Estimates, from a fitted model

Columns: ML-estimated characteristic Debye temperature [kelvin]; ML-estimated highest phonon frequency [cm⁻¹]
V₀.₆Nb₀.₂CoSb is 368 310
Hf₁.₇Ni₂Sb₁.₃ is 292 250
CuPd₁.₂₅Sb₀.₈In₀.₂ is 225 210
In₃Zn₁₀Tl₃Se₂S₁₄ is 247 370
LaSr0.51Ba0.49NiO4 (I4/mmm) is 371 640
Sr2PrNbO6 is 413 750
tricopper silicide (Pm3̄m) is 393 310
CoNbZr is 287 270
VGeNi₂ is 266 230
RhIn₃Ba is 202 180
SrCo3 is 251 270
Cr₂Lu (Fd3̄m) is 281 290
Sn₃PtSr is 199 180
Cr₂Sm₂C₃ is 386 770
PdDyC₂ is 396 1300
Ir₀.₅₈Rh₀.₃₄₉₂Sb₀.₀₁₀₈Se₂ (Pa3̄) is 237 260